Regarding Ru0.96Co0.04Se2, its ML-estimated energy gap is 1.06 electron-volts.

Regarding KBiAs2S6, its ML-estimated energy gap is 1.80 electron-volts.